Estimates from a network trained on simulations for real and hypothetical materials

At the ML-DFT (r2SCAN) level, Ba3CGe (Cmcm) shows a θD of 142 K.